Machine-learning estimates, not calculations

[surrogate r2SCAN+rVV10] R-3m LiPb(10-11) on P-3m1 Ti2O(10-10): work per unit area to separate the interface into two free surfaces = 2.39 J m⁻²
[surrogate r2SCAN+rVV10] I4/mcm V₅Si₃(101)/Fm-3m K₂Pt(111) interface (remark: this method failed a lab check: work of separation): work per unit area to separate the interface into two free surfaces = 1.67 J m⁻²
[surrogate r2SCAN+rVV10] I-42d CdSnP₂(100)/Fm-3m KH(100) interface: work per unit area to separate the interface into two free surfaces = 0.59 J m⁻²
[surrogate r2SCAN+rVV10] Cmcm LaRh(010) on Pm-3m Ni3Si(110): work per unit area to separate the interface into two free surfaces = 2.98 J m⁻²
[surrogate r2SCAN+rVV10] Pm-3m SrMg(110) on I-42d CuGaTe2(110) (remark: this method failed a lab check: work of separation): work per unit area to separate the interface into two free surfaces = 1.52 J m⁻²
[surrogate r2SCAN+rVV10] Im-3m Ta(110)/Pnma Ir₃Si₄(100) interface: work per unit area to separate the interface into two free surfaces = 4.31 J m⁻²
[surrogate r2SCAN+rVV10] P-3m1 Ag₂F(01-11)/Pm-3m KHgF₃(110) interface (remark: this method failed a lab check: work of separation): work per unit area to separate the interface into two free surfaces = 0.87 J m⁻²
[surrogate r2SCAN+rVV10] I4₁md TaAs(103)/P4/nmm PaAs₂(001) interface: work per unit area to separate the interface into two free surfaces = 1.1 J m⁻²
[surrogate r2SCAN+rVV10] R-3m B₆O(01-12)/I4₁/amd TiO₂(112) interface: work per unit area to separate the interface into two free surfaces = 2.44 J m⁻²
[surrogate r2SCAN+rVV10] Pm-3m SrMg(100)/Pm-3m LaAlO₃(110) interface (remark: this method failed a lab check: work of separation): work per unit area to separate the interface into two free surfaces = 1.1 J m⁻²
[surrogate r2SCAN+rVV10] R-3m As(0001)/Pm-3m Pd₃Sn(111) interface: work per unit area to separate the interface into two free surfaces = 1.35 J m⁻²
[surrogate r2SCAN+rVV10] Pm-3m SrHg(110)/Fd-3m Si(100) interface (remark: this method failed a lab check: work of separation): work per unit area to separate the interface into two free surfaces = 2.16 J m⁻²